A fitted model's guesses

Ni3SnBiP4O15 [C2] by ML-DFT-r2SCAN -> static k value 17.5
H in the Ir matrix (T = 400 K) by ML-DFT-r2SCAN -> grain boundary segregation free energy -0.62 eV
monoclinic B3 Ge3 Li9 O21 W2 [#7], (010) slab, from the bulk band edges by ML-DFT-HSE06 -> ionization potential 8.07 eV
monoclinic Fe3 S2 Se4 [#6] by ML-r²SCAN+rVV10, without spin-orbit coupling, averaged at 300 K, over all directions -> average hole effective mass 1.14 m₀
glassy Mg18.9Si18.5Ta2O60.7 by ML-DFT-r2SCAN (remark: a learned potential made the glass) -> ΔE_form -2.93 eV atom⁻¹
Ta2Mg3S8 [Pbam], Mn on Mg's site by ML-r²SCAN with HSE06 band edges (remark: further charges may be stable) -> ε(+/0) − E_v 0.62 eV
trigonal Cr2 Cs1 O6 Rh1 [#149] by ML-r²SCAN+U -> formation enthalpy -1.80 eV atom⁻¹
orthorhombic As3 Ba5 Nb2 O7 Y1 [#62] by ML-DFT-r2SCAN -> electronic dielectric permittivity ε_el (r2SCAN meta-GGA) 6.47
ZrMo2 on AlGaN2(000-1) by ML-DFT-r2SCAN -> interfacial energy per unit area (γ_int) -0.57 J m-2
glassy Zr13.5Ta10.3Ti5.8Lu2.6O67.9 by ML-r²SCAN+rVV10 (remark: a learned potential made the glass) -> per-atom formation energy -3.40 eV atom⁻¹
tetragonal rubidium pentafluoroaluminate [#123], (101) slab by ML-DFT-r2SCAN -> E_surf 0.29 J m-2
monolayer GeS on Bi(01-12) by ML-r²SCAN+rVV10 -> work of separation without relaxation 0.41 J m-2
monoclinic Al2 Mg1 N4 Sn1 [#7] by ML-r²SCAN+rVV10 -> hole eff. mass 1.81 m₀
indium (001)/titanium trisulfide monolayer contact by ML-r²SCAN+rVV10 with HSE06 band edges (remark: this method failed a lab check) -> Schottky barrier Φ_n 0.19 eV
orthorhombic Ca2 Cd1 S2 Te1 [#36] by ML-r²SCAN+rVV10 -> average lattice thermal conductivity κ_L at room temperature without isotope scattering (Boltzmann transport equation, r2SCAN) 2.19 W/(m K)
Tl(0001) on KCl(001) (rock salt structure) by ML-r²SCAN+rVV10 (remark: this method failed a lab check) -> work of separation (WoS) 0.24 J m-2